* β-Ga$_{1.25}$Al$_{0.75}$O$_{3}$/β-Ga$_{0.75}$Al$_{1.25}$O$_{3}$ interface grown on β-Ga$_{2}$O$_{3}$(001): an ML model of a dielectric-dependent hybrid + spin-orbit coupling (remark: this method failed a lab check) conduction-band edge of the second layer above that of the first layer 0.46 eV
* Sr$_{0.5}$Ba$_{0.5}$ZrO$_{3}$/La$_{0.5}$Y$_{0.5}$Sc$_{0.5}$In$_{0.5}$O$_{3}$ interface grown on SrTiO$_{3}$(001): an ML model of a dielectric-dependent hybrid + spin-orbit coupling (remark: this method failed a lab check) conduction-band edge of the second layer above that of the first layer 1.46 eV
* SrTiO$_{3}$/LaY$_{0.5}$Al$_{0.5}$O$_{3}$ interface grown on LaGaO$_{3}$(001): an ML model of a dielectric-dependent hybrid + spin-orbit coupling (remark: this method failed a lab check) conduction-band edge of the second layer above that of the first layer 3.03 eV
* KNbO$_{3}$/Sr$_{0.5}$Ba$_{0.5}$ZrO$_{3}$ interface grown on BiInO$_{3}$(001): an ML model of a dielectric-dependent hybrid + spin-orbit coupling (remark: this method failed a lab check) conduction-band edge of the second layer above that of the first layer 2.21 eV